Source of all values: a machine-learned model estimating the named method's output, not calculations or measurements. Some random noise has been added.

For interstitial Cu at the Si(110) face beneath a layer of Rh2Si (remark: an idealized interface), ML-estimated r2SCAN gives the segregation energy (dopant energy at the best interface site minus that inside the semiconductor) as about -1.26 eV.
Turning to the B interstitial added to a single Al2V defect in silicon, the ML-estimated HSE06 capture energy (drop in energy on adding one neutral interstitial to the neutral cluster) amounts to 5.4 eV.
The ML-estimated HSE06 data give the binding energy (cost of moving the two defects far apart, all species neutral) for the nearest-neighbour configuration of a single Cr atom replacing Ti and an extra Ag atom between lattice sites in TiO2 (P42/mnm) as 2.76 eV.
If you need the relaxed work of separation (impurity left on the energetically preferred surface) for Bi(0001) on V-ended V2AlC(0001) (211 MAX structure) with P at a coverage of 2.29 ML where the two meet (remark: this method has passed no lab check, and failed one on pairs that react), ML-estimated r2SCAN+rVV10 gives about 0.2 J/m².
In the case of M′-fergusonite-type YTaO4(010) covered first with F impurities at 5.0e14 cm⁻² and then with Ir(111) (remark: this method failed a lab check: a work of adhesion's change between two substrates), the relaxed separation work (lower of the values for leaving the impurity on the film or on the substrate) from ML-estimated r2SCAN+rVV10 is 1.3 J/m².
In the case of HfO2 (P21/c) containing H on the O sublattice and a single Cr interstitial as nearest neighbours, the binding energy (drop in energy from two distant neutral defects to one neutral pair) from ML-estimated HSE06 is 2.36 eV.
For Ti at an interstitial site adjacent to Ru substituting for C in diamond (remark: all defects neutral), we find the ML-estimated HSE06 binding energy to be about 4.6 eV.
Turning to the Ag(111)/Ta-ended ε-TaN-type TaN(0001) interface with 2.1e14 atoms/cm² of H (remark: not checked against measurements), the ML-estimated r2SCAN relaxed interfacial work of separation amounts to 2.7 J/m2.
Result for Sc substituting for Ge and the Sr_Ge substitutional defect on neighbouring sites in SiGe, ordered as zinc blende (the real alloy is random), ML-estimated HSE06 level, association energy (energy released on pairing, with all species neutral): 1.4 eV.
Density functional theory with ML-estimated r2SCAN puts the relaxed separation work for the Sn(100)/Ta-ended ε-Fe2N-type Ta2N(0001) interface after the addition of S at a coverage of 1.33 ML (remark: not checked against measurements) at about 0.6 J/m2.
The ML-estimated r2SCAN number for the segregation energy (final minus initial energy as the dopant leaves the semiconductor interior for the best interface site) of Sb on a host lattice site sitting between the TaB2 film and the Si(111) surface (remark: an idealized interface) is -1.08 eV.
